| formula | symmetry | case | method | remark | result |
|---|---|---|---|---|---|
| PbI2 monolayer supported on graphite | - | - | ML-r2SCAN+rVV10 with HSE06 band edges | this method failed a lab check | electron barrier height 0.23 eV |
| FeMoO3 | Pnma | Fe migration by the vacancy mechanism, charge: 2, path: the easiest | ML-HSE06 on a learned potential's paths | - | migration energy ΔE_m 1.21 eV |
| Fe4O11Zn8 | P1 | - | ML-r2SCAN+U+rVV10, with HSE06's ε∞ | - | static k value 10.9 |
| V2OF4 | C2/c | - | ML-r2SCAN+U | - | m_e* 15.4 m0 |